Estimates, from a fitted model

Columns: ML-estimated bandgap [electronvolts]; ML-estimated heat conductivity [W/(m K)]; ML-estimated modulus of rigidity [GPa]; ML-estimated static dielectric constant
Zn0.54Mg0.46Ga2O4, 4.71 7.8 82 10
MnO$_5$Pb$_2$, 1.37 1.62 44.3 31
Cd$_3$Cu$_4$MgO$_7$Te$_5$, 1.04 1.49 23.1 15
Al$_{0.6208}$C$_{0.0192}$In$_{0.13}$Ga$_{0.23}$N, 4.10 10.2 104 10
Cu$_2$O$_5$Pb$_2$Te, 2.17 0.94 20.7 19
Cl$_3$GeK, 3.91 0.78 6.6 8
MgRbSe$_{12}$TlZn$_9$, 2.17 1.47 21.3 10
Ba6Zr2.56Ag4.44S16, 1.75 0.61 27.0 23
As$_2$Cs$_2$Ge, 1.30 0.98 8.0 10
RuSi$_2$, 0.83 16.8 114 32
P$_2$Pb$_3$Se$_8$, 1.63 0.62 12.7 29
AsHoS$_4$, 2.38 2.19 20.0 11
ErGa3Se6, 2.18 0.82 21.5 13
LaLuSe$_3$ [No. 63], 1.57 1.23 30.0 20
As$_2$KS$_7$Sm, 2.26 0.87 12.8 12
O$_8$Si$_2$VY, 3.44 6.1 70 9
Br$_6$H$_8$IrN$_2$, 2.13 1.24 7.4 5.2
LiTe$_2$Y, 1.91 1.66 20.8 17
Br$_{14}$Na$_6$PbY$_2$, 3.70 0.420 8.2 9
Cd3Se2Br2, 2.42 0.85 11.5 11
FNbO$_5$Sn$_3$, 2.56 1.40 23.4 40
AgH$_3$O$_6$Se$_2$, 4.03 0.92 11.2 7.6
Mg1.84Zn0.16SiSe4, 2.94 1.41 25.0 10
Te0.17Se0.83, 1.49 1.21 12.5 15